According to ML-r2SCAN+rVV10, HgZnTe2 in P-4m2 (remark: without LO-TO splitting) has a highest-frequency Γ mode without LO–TO splitting of 170 cm⁻¹.
At the ML-HSE06 level, amorphous Sr0.4Si0.37Al0.23O1.293N0.128 (remark: a learned potential made the glass) shows an estimated bandgap with tail states of 4.5 eV.